Formula	Space group	Theory	Result
SeSn	No. 148	ML-r2SCAN+rVV10	incompressibility 22.0 GPa
CuZn2WO6	P1	ML-DFT-r2SCAN	effective hole mass 5.1 m0